# Neural-network predictions for real and hypothetical materials

Within ML-r2SCAN with HSE06 band edges, TiFe2 on GaN(0001) (remark: this method failed a lab check) is found to have a Φ<sub>Bn</sub> of 0.51 eV.
Within ML-r2SCAN, monoclinic Hg<sub>2</sub>Cd<sub>2</sub>P<sub>3</sub>Se<sub>4</sub> [P2<sub>1</sub>/c] is found to have an ε<sub>∞</sub> of 8.6.
Within ML-r2SCAN, boron magnesium aluminum oxynitride glass (Mg/(B+Mg+Al) = 0.26, Al/(B+Mg+Al) = 0.13, N/(N+O) = 0.45) (remark: a learned potential made the glass) is found to have a total dielectric constant (electronic + ionic) of 6.97.
cubic Na<sub>2</sub>KAs [Fm-3m] was studied in ML-r2SCAN and r2SCAN+rVV10, where its static dielectric constant equals 16.5.
Within ML-r2SCAN, Ba2PdH4 [Pnma] (remark: without LO-TO splitting) is found to have a highest optical phonon frequency at Γ of 1383 cm⁻¹.
Hf<sub>0.81</sub>Sr<sub>0.19</sub>O<sub>1.81</sub> glass was studied in ML-r2SCAN+rVV10 (remark: a learned potential made the glass), where its Young's modulus E equals 123 GPa.
Within an ML model of the study of a defect (r2SCAN+rVV10, against HSE06's band edges, with one trapped carrier's self-interaction removed), the point defect H<sub>i</sub> in monoclinic Sb<sub>2</sub>O<sub>3</sub> [P2<sub>1</sub>] (remark: further charges may be stable) is found to have a defect formation energy for a midgap Fermi level, minimized over the allowed atomic chemical potentials of 0.84 eV.
Within ML-r2SCAN with HSE06's shift, Si<sub>0.48</sub>Ge<sub>0.33</sub>La<sub>0.12</sub>K<sub>0.07</sub>O<sub>1.84</sub> glass (remark: a learned potential made the glass; this method failed a lab check) is found to have an estimated Tauc gap of 5.68 eV.
Within ML-HSE06, a monoclinic SrLiSbS<sub>3</sub>(10-2) slab [P2<sub>1</sub>/c] (from the bulk band edges) is found to have an ionization potential (IP) of 5.21 eV.
Within ML-HSE06 with spin–orbit coupling, the In<sub>0.125</sub>Al<sub>0.875</sub>N/Al<sub>0.375</sub>Ga<sub>0.625</sub>N heterojunction, (0001) orientation, at the in-plane lattice constant of InN (remark: this method failed a lab check) is found to have a ΔE<sub>v</sub> (In<sub>0.125</sub>Al<sub>0.875</sub>N relative to Al<sub>0.375</sub>Ga<sub>0.625</sub>N) of -0.20 eV.
Within ML-r2SCAN+rVV10, monolayer ZrS<sub>3</sub> in contact with TiTe<sub>2</sub> is found to have an unrelaxed work of adhesion of 0.28 J/m².
α-UO<sub>4</sub>H<sub>2</sub> was studied in ML-r2SCAN+rVV10 and HSE06, where its ε<sub>∞</sub> equals 3.67.
Within ML-r2SCAN, Ca2CoCu [P4/mmm, tetragonal] is found to have a shear modulus G of 24.4 GPa.
amorphous Hf50La41Ba9 oxynitride with 44% N was studied in ML-r2SCAN with HSE06's shift (remark: a learned potential made the glass; this method failed a lab check), where its estimated Tauc gap equals 3.16 eV.
The point defect Si<sub>In</sub> in rhombohedral InCdAsS [R3m] was studied in ML-r2SCAN+rVV10 with HSE06 band edges (remark: further charges may be stable), where its transition level ε(+1/0) measured from the VBM equals 0.90 eV.
monoclinic Zn<sub>9</sub>PdMn<sub>2</sub> [C2/m] was studied in ML-r2SCAN, where its Drude plasma frequency equals 4.14 eV.